Machine-learning estimates, not calculations

estimated HSE06 predicts that the Mn_Hf substitutional defect with Lu on the Hf sublattice as its nearest neighbour in monoclinic HfO2 (remark: shallow levels aren't counted) has a (-3/-4) level measured from the valence band maximum of 5.36 eV.